This document contains no calculations or measurements, only machine-learned estimates of what each named method would give. Some random noise has been added.

Next is an interface between Ru (hcp) and Si(111) containing As on the Si sublattice (remark: an idealized interface), where ML-estimated r2SCAN puts the bulk-to-interface transfer energy (dopant energy at the best interface site minus that in the semiconductor) at -0.6 eV.
The ML-estimated HSE06 result for the neutral-pair binding energy (positive when the pair is more stable than its separate neutral parts) of As at a site normally held by Si next to an interstitial Sc atom in Si (Fd-3m) is 0.25 eV.
The interfacial dopant segregation energy that ML-estimated r2SCAN assigns to the P-on-Si substitution where amorphous Hf0.5Zr0.5O1.45N0.36 meets Si(001) (remark: an idealized interface; a learned potential made the glass) is -0.7 eV.
With ML-estimated r2SCAN, the segregation energy per dopant atom for In on a host lattice site at the buried interface of BaSi-covered Ge(111) (remark: an idealized interface) is about -1.0 eV.
Note on the 1NN complex of the Cu interstitial with the Cr_i defect in SiGe, ordered as zinc blende (the real alloy is random): neutral-pair binding energy (positive when the pair is more stable than its separate neutral parts) with ML-estimated HSE06 is about 0.66 eV.
